Estimated by a model fitted to DFT

ML-predicted DFT-HSE06 run on zinc-blende GaAs (F-43m), B on Ga's site next to C on Ga's site (remark: shallow levels aren't counted) finished: transition level below conduction band (+1/0) = 0.14 eV
ML-DFT-HSE06 run on theta-Al2O3 (C2/m, No. 12), I_O-Ge_Al complex (remark: shallow levels aren't counted) finished: transition level below conduction band (+2/0) = 2.29 eV
ML-estimated DFT-HSE06 run on 3C-SiC (F-43m, No. 216), Mg_C-Ga_Si complex (remark: shallow levels aren't counted) finished: transition level below conduction band (+1/0) = 1.11 eV
surrogate DFT-HSE06 run on m-HfO2, N_i-Cu_i complex (remark: shallow levels aren't counted) finished: transition level below conduction band (+1/0) = 3.16 eV